Machine-learning estimates, not calculations

[ML-r²SCAN+rVV10] cubic NaBr (100) on top of hexagonal YCuO₂ (112̄2): work of separation = 0.56 J/m²
[ML-r²SCAN+rVV10] W (100) (Im3̄m) on top of rhombohedral Tl₂O (0001) (remark: this method failed a lab check: work of separation): work of separation = 1.59 J/m²
[ML-r²SCAN+rVV10] hexagonal Ru (101̄1) on top of cubic PdCu₃ (111): work of separation = 4.04 J/m²
[ML-r²SCAN+rVV10] hexagonal Ti₂AlN (0001) on top of hexagonal ThNi₂ (0001): work of separation = 5.03 J/m²
[ML-r²SCAN+rVV10] cubic PdGa (100) on top of tetragonal Ni₂B (110): work of separation = 3.45 J/m²
[ML-r²SCAN+rVV10] cubic AlAs (110) on top of cubic TiNiSn (110): work of separation = 2.49 J/m²
[ML-r²SCAN+rVV10] hexagonal Hf₅Al₃N (0001) on top of cubic AlAs (111)B (remark: this method failed a lab check: work of separation): work of separation = 2.63 J/m²
[ML-r²SCAN+rVV10] hexagonal Be (0001) on top of cubic ZnCr₂O₄ (110) (remark: this method failed a lab check: work of separation): work of separation = 1.98 J/m²
[ML-r²SCAN+rVV10] monoclinic NbAs₂ (101̄) on top of hexagonal Tc (101̄0): work of separation = 3.22 J/m²
[ML-r²SCAN+rVV10] hexagonal YB₂ (101̄0) on top of hexagonal MoP (101̄0): work of separation = 3.59 J/m²
[ML-r²SCAN+rVV10] film of Fe (110) on Li₂CO₃ (001) (zabuyelite structure) (remark: this method failed a lab check: a work of adhesion's change between two substrates): work of separation = 0.56 J/m²
[ML-r²SCAN+rVV10] Pnma PtSi(100) on Fm-3m TbN(100) (remark: this method failed a lab check: work of separation): work of separation = 2.52 J/m²